Estimates, from a fitted model

# ML-estimated forbidden gap [electron-volts]; ML-estimated formation enthalpy [eV/atom]; ML-estimated shear modulus [gigapascals]
Ge$_3$Li$_4$Nd$_4$O$_{14}$ = 5.41 -2.89 60
Rb2LiBiI2Br4 = 2.34 -1.32 7.6
Ba4Ti3O10 = 3.43 -3.38 55
Zn$_{0.952}$Ta$_{0.048}$Se = 2.58 -0.85 26
CaCu$_{1.07}$Ag$_{0.68}$P$_2$ = 1.27 -0.62 43
NaPSr = 1.70 -0.97 29
Ba$_4$SbP$_{0.8}$V$_{0.2}$O = 0.88 -1.61 20
Te$_{0.8}$Ir$_{0.2}$O$_2$ = 2.26 -1.05 31
BaZn0.5Fe0.5SO = 1.70 -2.03 32
Ca4PdO6 = 2.18 -2.60 60
EuNa$_2$Se$_5$Si = 1.73 -1.26 14
Hg$_3$K$_2$O$_8$Sn$_2$ = 2.70 -1.34 24
AlNS$_2$V = 1.14 -1.13 40
BiLiO$_7$P$_2$ (#4) = 4.28 -2.25 38
Al$_2$FeS$_4$ = 1.93 -1.15 30
P63mc Be0.5Zn0.5O = 5.27 -2.46 90
Cd$_2$HfS$_2$Se$_2$ (#139) = 1.74 -1.10 21
Ca$_{0.7}$Eu$_{0.3}$Te (#225) = 2.49 -1.90 24
Cs2Zr0.992Re0.008Br6 = 3.24 -1.95 6.7
Rb$_2$Sb = 0.62 -0.53 6.7
RbSbSe$_3$Zn = 1.75 -0.77 11
As$_2$MgO$_{10}$Ti$_2$ (#14) = 3.24 -2.42 57
BaAg2GeTe4 = 0.93 -0.60 13
Rb0.8K0.2CoF3 = 4.47 -2.65 34